Approximate values: calculated results with some random noise added.

The entry for a phosphorus-vacancy complex in diamond (C) records the approximate HSE06 hybrid DFT transition level below conduction band (0/-1) as 4.42 eV.
The approximate HSE06 hybrid DFT number for the transition level below conduction band (+2/0) of a sulfur atom occupying an oxygen lattice site complexed with a sulfur atom occupying an oxygen lattice site in wurtzite OZn is 2.03 eV.
Next is an oxygen interstitial complexed with a tin atom occupying a hafnium lattice site in monoclinic HfO2, where approximate HSE06 hybrid DFT puts the transition level below conduction band (+2/+1) at about 4.63 eV.
We consider a gallium monovacancy complexed with a tellurium atom occupying an antimony lattice site in zinc blende GaSb (F-43m, #216), for which the approximate HSE06 hybrid DFT transition level below conduction band (0/-1) is about 1.11 eV.
The predicted transition level below conduction band (-2/-3) for a titanium atom occupying a hafnium lattice site complexed with a strontium atom occupying a hafnium lattice site in ferroelectric orthorhombic HfO2, using approximate HSE06 hybrid DFT, is about 1.53 eV.
